Machine-learning estimates, not calculations

{"formula": "ScAuSn(100) [F-43m]/Mg₂Si(110) [Fm-3m] junction", "xc": "ML-estimated r2SCAN+rVV10", "interfacial work of separation [J m-2]": 1.6}
{"formula": "LaS(100) [Fm-3m]/MoTe₂(0001) [P6₃/mmc] junction", "xc": "ML-estimated r2SCAN+rVV10", "remark": "this method failed a lab check: work of separation", "interfacial work of separation [J m-2]": 0.8}
{"formula": "NaCl(100) [Fm-3m]/BaTe₃(001) [P-42₁m] junction", "xc": "ML-estimated r2SCAN+rVV10", "interfacial work of separation [J m-2]": 0.2}
{"formula": "Zn(0001) [P6₃/mmc]/Li₂Se(111) [Fm-3m] junction", "xc": "ML-estimated r2SCAN+rVV10", "remark": "this method failed a lab check: work of separation", "interfacial work of separation [J m-2]": 0.4}